According to ML-DFT-r2SCAN, orthorhombic TaWIr2 (Pmmm) has an imaginary part of the interband dielectric function at 0.75 eV of 18.4.
According to ML-DFT-r2SCAN, tetragonal MgZr4Cu (P4/mmm) has a R at λ = 650 nm of 60.2 %.
At the ML-r2SCAN+rVV10 level, orthorhombic VSb (vanadium antimonide) (Pmma) shows a charge-current spin polarization P_j of -3 %.
According to ML-r2SCAN+rVV10, Bi3ScSe6 (P21/m) has a 12 component of the elastic stiffness tensor in Voigt notation of 30 GPa.
According to ML-r2SCAN + SOC, Cs2SiBP3 (P1) has a SOC-induced spin-splitting parameter α (conduction band) of 0.0644 eV Å.
At the ML-DFT-HSE06 level, triclinic Mn2FeSO6 (P1) shows an optical index n of 1.97.
At the ML-DFT-r2SCAN level, rhombohedral ZrTa2V2Mo6Ir2 (R3) shows a solar absorptance of an opaque sample of 33.4 %.
At the ML-DFT-r2SCAN level, Fe4Ni7Pd (P-1) shows an electrical resistivity times electron mean free path (ρ·λ) for transport along the best axis of 8.6 ×10⁻¹⁶ Ω m².